crystal  symmetry  method  result
rhombohedral Be8ZrThN8  R-3  ML-r2SCAN meta-GGA  clamped-ion dielectric permittivity ε(∞) 6.0
Ba2Sm3Mg3P3O6  P-1  ML-HSE06 hybrid DFT  clamped-ion dielectric permittivity ε(∞) 5.4
monoclinic InBi3Se6  P21/m  ML-HSE06 hybrid DFT  clamped-ion dielectric permittivity ε(∞) 12
orthorhombic AlCdO4B  Pnma  ML-r2SCAN meta-GGA  clamped-ion dielectric permittivity ε(∞) 3.3
SeAl2P4  P21  ML-r2SCAN meta-GGA  ion-clamped dielectric constant (r²SCAN) 7.9
CuZn2F6  P42/mnm  ML-HSE06 hybrid DFT  clamped-ion dielectric permittivity ε(∞) 2.4
Rb6SCl4  Pmn21  ML-HSE06 hybrid DFT  clamped-ion dielectric permittivity ε(∞) 2.5
orthorhombic BiY2LuO7  Cmcm  ML-r2SCAN meta-GGA  clamped-ion dielectric permittivity ε(∞) 4.6